Estimated by a model fitted to DFT

{"formula": "Al (111) covered by Cu (100)", "xc": "ML-r2SCAN+rVV10", "ideal work of separation (W_sep) [J m⁻²]": 3.2}
{"formula": "La2O2Se (01-11) covered by In (001)", "xc": "ML-r2SCAN+rVV10", "remark": "this method failed a lab check: work of separation", "ideal work of separation (W_sep) [J m⁻²]": 0.56}
{"formula": "KMgH3 (110) covered by Ni3B (010)", "xc": "ML-r2SCAN+rVV10", "remark": "this method failed a lab check: work of separation", "ideal work of separation (W_sep) [J m⁻²]": 2.11}
{"formula": "CaWO4 (001) covered by Sr2TiO4 (001)", "xc": "ML-r2SCAN+rVV10", "ideal work of separation (W_sep) [J m⁻²]": 0.77}
{"formula": "InGaZnO4 (11-20) covered by BaMg2P2 (0001)", "xc": "ML-r2SCAN+rVV10", "ideal work of separation (W_sep) [J m⁻²]": 1.9}
{"formula": "DyH2 (111) covered by LaPt2 (110)", "xc": "ML-r2SCAN+rVV10", "ideal work of separation (W_sep) [J m⁻²]": 2.11}
{"formula": "LaZn5 (10-10) covered by ScSi (111)", "xc": "ML-r2SCAN+rVV10", "ideal work of separation (W_sep) [J m⁻²]": 2.08}
{"formula": "Im-3m Fe(110) on P6322 BaAl2O4(0001)", "xc": "ML-r2SCAN+rVV10", "remark": "this method failed a lab check: work of separation", "ideal work of separation (W_sep) [J m⁻²]": 1.31}
{"formula": "Sb (01-15) covered by PdCoO2 (0001)", "xc": "ML-r2SCAN+rVV10", "ideal work of separation (W_sep) [J m⁻²]": 2.96}
{"formula": "GdAlO3 (100) covered by InAs (110)", "xc": "ML-r2SCAN+rVV10", "ideal work of separation (W_sep) [J m⁻²]": 0.52}
{"formula": "RbI (110) covered by Ta2GaC (0001)", "xc": "ML-r2SCAN+rVV10", "remark": "this method failed a lab check: work of separation", "ideal work of separation (W_sep) [J m⁻²]": 0.52}
{"formula": "Fd-3m PrMg2(111) on P63/mmc Ti(0001)", "xc": "ML-r2SCAN+rVV10", "ideal work of separation (W_sep) [J m⁻²]": 2.61}
{"formula": "Mg3Sb2 (01-11) covered by NbAu2 (10-10)", "xc": "ML-r2SCAN+rVV10", "remark": "this method failed a lab check: work of separation", "ideal work of separation (W_sep) [J m⁻²]": 2.05}
{"formula": "TaTe2 (20-1) covered by β-W (111)", "xc": "ML-r2SCAN+rVV10", "ideal work of separation (W_sep) [J m⁻²]": 2.41}
{"formula": "Rh(001) on LiF(001) (rock salt structure)", "xc": "ML-r2SCAN+rVV10", "remark": "this method failed a lab check: a work of adhesion's change between two substrates", "separation work [J m⁻²]": 0.48}
{"formula": "P-3c1 Mg4Ta2O9(0001) on P-3m1 Sm2O2S(0001)", "xc": "ML-r2SCAN+rVV10", "ideal work of separation (W_sep) [J m⁻²]": 1.08}
{"formula": "CrB-type YSi (010) covered by Hf (0001)", "xc": "ML-r2SCAN+rVV10", "remark": "this method has passed no lab check, and failed one on pairs that react", "separation work [J m⁻²]": 2.34}
{"formula": "Lu (10-10) covered by YCu5 (0001)", "xc": "ML-r2SCAN+rVV10", "ideal work of separation (W_sep) [J m⁻²]": 3.17}
{"formula": "Ni3Si (110) covered by CaTi2O4 (021)", "xc": "ML-r2SCAN+rVV10", "ideal work of separation (W_sep) [J m⁻²]": 3.63}
{"formula": "LaOF (100) covered by ScAs (100)", "xc": "ML-r2SCAN+rVV10", "remark": "this method failed a lab check: work of separation", "ideal work of separation (W_sep) [J m⁻²]": 1.18}
{"formula": "Pm-3m ZrRh3(110) on P63/mmc Ti2AlN(0001)", "xc": "ML-r2SCAN+rVV10", "ideal work of separation (W_sep) [J m⁻²]": 5.44}
{"formula": "CdTe (110) covered by V3S (110)", "xc": "ML-r2SCAN+rVV10", "remark": "this method failed a lab check: work of separation", "ideal work of separation (W_sep) [J m⁻²]": 1.09}
{"formula": "Mo (100) covered by Nb3Se4 (10-10)", "xc": "ML-r2SCAN+rVV10", "ideal work of separation (W_sep) [J m⁻²]": 2.52}
{"formula": "Fm-3m InTe(100) on I-42m V3S(110)", "xc": "ML-r2SCAN+rVV10", "ideal work of separation (W_sep) [J m⁻²]": 1.75}
{"formula": "Co3O4 (100) covered by PdCu3 (100)", "xc": "ML-r2SCAN+rVV10", "remark": "this method failed a lab check: work of separation", "ideal work of separation (W_sep) [J m⁻²]": 2.63}
{"formula": "Pm-3m Ti3AlC(110) on P6/mmm TaB2(10-12)", "xc": "ML-r2SCAN+rVV10", "ideal work of separation (W_sep) [J m⁻²]": 4.81}
{"formula": "ScPtSb (110) covered by Au (100)", "xc": "ML-r2SCAN+rVV10", "remark": "this method failed a lab check: work of separation", "ideal work of separation (W_sep) [J m⁻²]": 2.25}
{"formula": "InGaSb2 (100) [zincblende (110)] covered by MgF2 (110)", "xc": "ML-r2SCAN+rVV10", "ideal work of separation (W_sep) [J m⁻²]": 0.55}
{"formula": "Pnma Pt3Ge2(001) on Pnma Cd2GeAs4(100)", "xc": "ML-r2SCAN+rVV10", "remark": "this method failed a lab check: work of separation", "ideal work of separation (W_sep) [J m⁻²]": 1.22}
{"formula": "NbRh3 (111) covered by FeAl3Si2 (110)", "xc": "ML-r2SCAN+rVV10", "ideal work of separation (W_sep) [J m⁻²]": 4.26}
{"formula": "Hf2Te (001) covered by HfSi2 (001)", "xc": "ML-r2SCAN+rVV10", "ideal work of separation (W_sep) [J m⁻²]": 1.94}
{"formula": "Ba2SnO4 (001) covered by Sc2C (0001)", "xc": "ML-r2SCAN+rVV10", "remark": "this method failed a lab check: work of separation", "ideal work of separation (W_sep) [J m⁻²]": 1.32}